Predictions of a model fitted to DFT (not first-principles results).

ScHf2P (space group Cmcm) by ML-r2SCAN meta-GGA → plasma frequency 2.79 eV
TaCoPd (space group P21/m) by ML-r2SCAN meta-GGA → plasma frequency 2.64 eV
AgH2 (space group Pnma) by ML-r2SCAN meta-GGA → plasma frequency 4.85 eV
Pt3Zn4Ga (space group P4/mmm) by ML-r2SCAN meta-GGA → plasma frequency 6.68 eV